Calculated results with some random noise added

We ran approximate HSE06 on a nearest-neighbor pair of a Hf vacancy and Ta on the Hf site in HfZrO4 [Pc] (an ordered alloy) (remark: Ta_Hf–v_Hf(-4) may not be converged) and found that its transition level above valence band (-3/-4) is 5.24 eV.